Calculated results with some random noise added

{"formula": "wurtzite BeO", "case": "F-on-O substitution as a nearest neighbour of F at a site normally held by O", "xc": "approximate HSE06", "0/-2 thermodynamic level below the CBM [eV]": 0.79}
{"formula": "β-Si3N4", "sg": "P63/m", "case": "Mg on Si's site next to Si on N's site", "xc": "approximate HSE06", "0/-1 charge-state transition energy above the VBM [eV]": 3.49}
{"formula": "4H-SiC", "case": "interstitial O atom paired with Be occupying one Si site at nearest-neighbour distance", "xc": "approximate HSE06", "remark": "Be_Si–O_i can rearrange into a lower defect", "binding energy (positive if they attract) (Be_Si(-2) + O_i(0) → Be_Si–O_i(-2)) [eV]": 0.19}
{"formula": "GaP", "sg": "F-43m", "case": "Pd_int, q = 0, zinc-blende", "xc": "approximate HSE06", "long-range migration barrier (in all three dimensions) [eV]": 0.44}